1. Li2Zr2Bi4PbSeO16 (Cm, #8): ML-r²SCAN+rVV10 shear modulus 56 GPa
2. SrZr2Pt2 (I4/mmm, #139): ML-r2SCAN estimated bandgap 0.0 eV